Co3Ta2O8 (cobalt tantalum oxide) (P3_221) by ML-DFT (r2SCAN) => electronic contribution to the dielectric constant from r2SCAN 4.8
W3Cr on amorphous SiO2 by ML-DFT (r2SCAN) (remark: a learned potential made the glass; this method failed a lab check) => effective work function of the metal on the dielectric 4.2 eV
U-Mg-Rh compound U4Mg3Rh2 (P2/m), neutral Rh monovacancy, Rh-rich by ML-DFT (r2SCAN) => defect formation energy 2.6 eV
In0.5625Al0.4375As0.0625P0.9375/Hg0.6875Mg0.3125S on MgS0.5Se0.5(110) by ML-HSE06+SOC (remark: this method failed a lab check) => VBO (In0.5625Al0.4375As0.0625P0.9375 − Hg0.6875Mg0.3125S) 0.4 eV